Surrogate-model predictions

{"formula": "w-AlN", "case": "La atom occupying an Al site paired with Li replacing an Al atom", "xc": "estimated HSE06", "remark": "shallow levels aren't counted", "0/-1 transition level relative to the CBM (downward) [eV]": 4.19}
{"formula": "β-Si3N4", "case": "substitutional Be on the Si site next to Mg on the Si sublattice", "xc": "estimated HSE06", "remark": "shallow levels aren't counted", "E_C − ε(0/-1) [eV]": 4.92}
{"formula": "m-HfO2", "case": "complex of a Be atom occupying a Hf site and an extra, interstitial Li atom", "xc": "surrogate HSE06", "remark": "shallow levels aren't counted", "charge transition level (+2/+1) below the conduction band minimum [eV]": 5.29}
{"formula": "diamond cubic Si", "sg": "Fd-3m", "case": "interstitial sodium beside arsenic substituting for silicon", "xc": "surrogate HSE06", "remark": "shallow levels aren't counted", "ε(+2/0) measured down from the conduction band edge [eV]": 0.27}